Estimates, from a fitted model

For each compound: ML-estimated coefficient of linear thermal expansion [10⁻⁶/K]; ML-estimated atomic volume [Å³]; ML-estimated Knoop hardness [GPa]
As3 Dy1 Hg3 13.4 23.9 2.00
Y2ZnO4 8.1 14.17 7.2
indigane 24.7 14.14 1.82
As2Ru3O11 (P-1) 7.9 11.44 8.9
NaAl$_{0.97}$Sc$_{0.03}$Si$_3$O$_8$ 9.2 12.90 8.2
Ni0.1Cu0.9O 10.1 10.19 4.64
Sm$_{0.9}$Ba$_{0.1}$MnO$_3$ 9.8 11.89 11.5
Mg1 O4 Te1 6.7 10.98 9.1
Ti$_2$AlC$_{0.3}$N$_{0.7}$ 8.3 13.18 4.96
Al67Cu12.45W20.55 10.7 15.12 6.5
Co$_{4.48}$Mo$_{8.52}$ 8.4 13.80 9.7
Ca$_3$Mn$_{0.74}$Ru$_{1.26}$O$_7$ 10.7 11.95 8.3
Ti0.8Nb0.2 (Cmcm) 9.4 17.59 2.81
Au3 Sc1 14.7 17.46 2.53
Al12 C14 Ge3 Si2 6.9 11.57 12.2
Al1 C4 Ce6 Si1 9.2 21.2 6.5